Surrogate-model predictions

{"compound": "wurtzite aluminum nitride", "space_group": "P6_3mc", "system": "complex of a substitutional Be impurity at the Al site and a native N interstitial", "method": "ML-HSE", "remark": "shallow levels aren't counted", "(-/2-) level relative to the valence band maximum [eV]": 3.61}
{"compound": "disilicon dinitride oxide (Si2N2O)", "space_group": "Cmc2_1", "system": "complex of a N antisite on the O site and Be at an interstitial site", "method": "ML-predicted HSE", "remark": "shallow levels aren't counted", "(+/-) level relative to the valence band maximum [eV]": 5.16}